Neural-network predictions for possibly hypothetical materials (not calculations)

When P6/mmm LaZn5(10-10) on Pn-3m SiC2N4(100), fit 2 is calculated with ML-r2SCAN+rVV10 (remark: this method failed a lab check), the work of separation is 1.8 J/m^2.
We ran ML-r2SCAN+rVV10 on KMgF₃(100)/GaAs(111)A, coincidence cell 2 (remark: this method failed a lab check) and found that its work of separation is 0.5 J/m^2.
We ran ML-r2SCAN+rVV10 on Im-3m Ta(100) on P-3m1 Sm2O2Se(01-11) (remark: this method failed a lab check) and found that its work of separation is 1.7 J/m^2.
When LaNi₂(111)/PbZrO₃(100) is calculated with ML-r2SCAN+rVV10 (remark: this method failed a lab check), the work of separation is 1.9 J/m^2.